Crystal  Method  Valence offset (film less substrate) [eV]
Si3Ge (210) [P-4m2] [diamond structure (310)] with a PbS (100) [Fm-3m] overlayer  ML-r2SCAN+rVV10 with HSE06 band edges  -0.1